Machine-learning estimates, not calculations

wurtzite AlN in P63mc, complex of the In-on-Al substitution and Mn substituting for Al at nearest-neighbour separation
functional: ML-predicted HSE06
fixed-charge binding energy (q = 0): 0.07 eV

θ-Al2O3, H_i defect and As substituting for O on neighbouring sites
functional: ML-predicted HSE06
binding energy in the neutral charge state: 3.89 eV

silicon, P on Si's site next to interstitial Cu
functional: ML-HSE06
binding energy (attraction positive) for P_Si(+1) + Cu_i(0) → P_Si–Cu_i(+1): 0.05 eV

monoclinic HfO2 in P21/c, P occupying one Hf site with one F atom in an interstitial position as its nearest neighbour
functional: surrogate HSE06
charge-conserving binding energy for P_Hf(+1) + F_i(0) → P_Hf–F_i(+1): 0.58 eV

zircon-type HfSiO4, C on O's site next to Mg on Si's site
functional: ML-predicted HSE06
binding energy associated with C_O(+6) + Mg_Si(-2) → C_O–Mg_Si(+4): 5.03 eV

crystalline InGaZnO4, with Ga and Zn ordered in rows, Ge on Ga's site next to Na on In's site
functional: ML-HSE06
binding energy for E_F pinned at the conduction band's bottom: 0.69 eV

wurtzite GaN in P63mc, F atom occupying a N site next to interstitial Li
functional: ML-estimated HSE06
binding energy of the +1 complex: 0.44 eV

Hf0.5Zr0.5O2 in hafnia's polar orthorhombic form, with Hf and Zr in alternate (001) planes, yttrium on the zirconium site paired with an extra, interstitial beryllium atom
functional: estimated HSE06
complex binding energy for total charge -1: 0.19 eV

cubic InP in F-43m, W substituting for In beside C on the In site
functional: ML-estimated HSE06
complex binding energy for total charge +4: -0.36 eV

4H-SiC in P63mc, Bi-on-Si substitution next to the Ga_Si substitutional defect
functional: ML-HSE06
binding energy (positive if they attract) (Bi_Si(-1) + Ga_Si(-1) → Bi_Si–Ga_Si(-2)): -0.34 eV

diamond-cubic Ge in Fd-3m, first-neighbour pair formed by the Cl_i defect and Zn at a site normally held by Ge
functional: ML-HSE06
binding energy with the Fermi level at the valence band's top: 1.03 eV

β-Ga2O3, first-neighbour pair formed by the Nb_Ga substitutional defect and substitutional Y on the Ga site
functional: ML-estimated HSE06
pair binding energy for a Fermi level at the host's own trapped hole's level: 0.15 eV

α-quartz SiO2 in P3221, complex of substitutional Ag on the Si site and As occupying one O site at nearest-neighbour separation
functional: ML-estimated HSE06
fixed-charge binding energy for Ag_Si(-1) + As_O(0) → Ag_Si–As_O(-1): 5.15 eV